Tl2TiO2S [C2/c] was studied in ML-r²SCAN shifted to the HSE06 gap, where its direct absorption coefficient at 589 nm equals 0 per μm.

Within ML-r²SCAN shifted to the HSE06 gap, Cs2PbSi [P31] is found to have a direct absorption coefficient at 589 nm of 28 per μm.

F4Tl3 [R-3m] was studied in ML-r²SCAN shifted to the HSE06 gap, where its direct absorption coefficient at 589 nm equals 0 per μm.

CaIrO6Si [P-31c] was studied in ML-r²SCAN shifted to the HSE06 gap, where its direct absorption coefficient at 589 nm equals 9 per μm.

Within ML-r²SCAN shifted to the HSE06 gap, Ca2N3Pa [Immm] is found to have a direct absorption coefficient at 589 nm of 0 per μm.

Ge2O5Sr [P-1] was studied in ML-r²SCAN shifted to the HSE06 gap, where its direct absorption coefficient at 589 nm equals 0 per μm.

Within ML-r²SCAN+rVV10 shifted to the HSE06 gap, BrCaH16Se6 [P21] is found to have a direct absorption coefficient at 589 nm of 0 per μm.

Ag2Ge4H2O4 [P21/c] was studied in ML-r²SCAN+rVV10 shifted to the HSE06 gap, where its direct absorption coefficient at 589 nm equals 0 per μm.

Within ML-r²SCAN shifted to the HSE06 gap, Cs2HCl2I [P-4m2] is found to have a direct absorption coefficient at 589 nm of 0 per μm.

Within ML-r²SCAN+U shifted to the HSE06 gap, BaV7P2W9O50 [P-1] is found to have a direct absorption coefficient at 589 nm of 1 per μm.

Ba2P4SiTi [C2/m] was studied in ML-r²SCAN shifted to the HSE06 gap, where its direct absorption coefficient at 589 nm equals 17 per μm.

Within ML-r²SCAN+U shifted to the HSE06 gap, Rb4UCl7 [C2/m] is found to have a direct absorption coefficient at 589 nm of 0 per μm.

Within ML-r²SCAN+U shifted to the HSE06 gap, TlCrF4 [P-3m1] is found to have a direct absorption coefficient at 589 nm of 0 per μm.

C25H32F6NO2SbRu [P1] was studied in ML-r²SCAN+rVV10 shifted to the HSE06 gap, where its direct absorption coefficient at 589 nm equals 0 per μm.

Rb3KBr4 [Pnna] was studied in ML-r²SCAN+rVV10 shifted to the HSE06 gap, where its direct absorption coefficient at 589 nm equals 0 per μm.

Within ML-r²SCAN+U shifted to the HSE06 gap, O8PbSe2Sn [R-3] is found to have a direct absorption coefficient at 589 nm of 0 per μm.

Within ML-r²SCAN shifted to the HSE06 gap, Ac7Cs21F44Mg [P21/c] is found to have a direct absorption coefficient at 589 nm of 0 per μm.

BaNa2Sn2Ge2O11 [P212121] was studied in ML-r²SCAN shifted to the HSE06 gap, where its direct absorption coefficient at 589 nm equals 0 per μm.

Within ML-r²SCAN shifted to the HSE06 gap, Gd4O7Sr [P1] is found to have a direct absorption coefficient at 589 nm of 0 per μm.

AgBTe2 [I-42d] was studied in ML-r²SCAN+rVV10 shifted to the HSE06 gap, where its direct absorption coefficient at 589 nm equals 1 per μm.

Within ML-r²SCAN+rVV10 shifted to the HSE06 gap, BaCeCuSSe2 [P21] is found to have a direct absorption coefficient at 589 nm of 0 per μm.

BaCuMnTe2 [P3m1] was studied in ML-r²SCAN+rVV10 shifted to the HSE06 gap, where its direct absorption coefficient at 589 nm equals 3 per μm.

Within ML-r²SCAN shifted to the HSE06 gap, N2SrZr [I41/amd] is found to have a direct absorption coefficient at 589 nm of 11 per μm.

Within ML-r²SCAN+rVV10 shifted to the HSE06 gap, CoH2ClI [Pna21] is found to have a direct absorption coefficient at 589 nm of 0 per μm.